Estimates for ideal, clean interfaces

tetragonal TiAlN$_{2}$(001) [rock salt (100)]/hexagonal LaSeF(10$\bar{1}$4) junction / estimated r2SCAN+rVV10 (remark: this method failed a lab check: work of separation) / work of separation W$_{sep}$ 1.21 J m⁻²
face-centered cubic Pd(111)/Cu3Au-type NbIr$_{3}$(111) junction / estimated r2SCAN+rVV10 / work of separation W$_{sep}$ 5 J m⁻²
delafossite PtCoO$_{2}$(11$\bar{2}$0)/orthorhombic AlTaO$_{4}$(010) junction / estimated r2SCAN+rVV10 (remark: this method failed a lab check: work of separation) / work of separation W$_{sep}$ 1.87 J m⁻²
hexagonal KSnAs(10$\bar{1}$0)/trigonal BaMg$_{2}$Bi$_{2}$(0001) junction / estimated r2SCAN+rVV10 / work of separation W$_{sep}$ 0.63 J m⁻²
Pm-3n Nb3Pt(111) on P-3m1 SrZn2As2(0001) / estimated r2SCAN+rVV10 (remark: this method failed a lab check: work of separation) / work of separation W$_{sep}$ 2.86 J m⁻²
Im-3m Na(100) on Pm-3m NiAl(110) / estimated r2SCAN+rVV10 / work of separation W$_{sep}$ 1.23 J m⁻²
hexagonal Tc(0001)/cubic ThN(100) junction / estimated r2SCAN+rVV10 / work of separation W$_{sep}$ 2.86 J m⁻²
orthorhombic ZrPtGe(100)/tetragonal YSi$_{2}$(001) junction / estimated r2SCAN+rVV10 / work of separation W$_{sep}$ 3.27 J m⁻²